Surrogate-model predictions

monoclinic hafnium(IV) oxide (space group P21/c, No. 14), W_Hf-Ti_Hf by surrogate HSE06 (remark: shallow levels aren't counted) -> E(+1/+2) - E_VBM 2.9 eV